Surrogate-model predictions for possibly hypothetical materials:

At the ML-HSE06 with spin-orbit coupling where it matters, averaged at 300 K, over all directions level, LiIn3AsIrSe5 (P2_1, #4) shows an average hole effective mass (HSE06) of 0.94 m₀.
At the ML-r2SCAN, quasi-harmonic to first order level, Cs2PoF6 (P-3m1, #164) shows a mean linear thermal expansion coefficient at room temperature from r2SCAN of 30.2 ppm/°C.
At the ML-HSE06 level, ErGa3(BO3)4 (R32) shows an optical permittivity ε_opt of 3.20.
According to ML-r²SCAN, F and Al on each other's sites in MgFAl (P-62m) (charge: 0) has a formation energy of a close antisite pair of 1.46 eV.